Learned estimates of DFT results for known or invented materials (not simulated directly).

Compound; Space group; Functional; Remark; ω_max(Γ) [cm^-1]
ScIr2Al4; I4/mmm; ML-DFT (r2SCAN); without LO-TO splitting; 424
LiClO4·H2O; C2/c; ML-DFT (r2SCAN); without LO-TO splitting; 3570
Sr3Mg6Mn2Si3Au6Se20; P21/m; ML-r2SCAN+rVV10; without LO-TO splitting; 451
Yb3SiIr2Au4O7; Cm; ML-DFT (r2SCAN); without LO-TO splitting; 879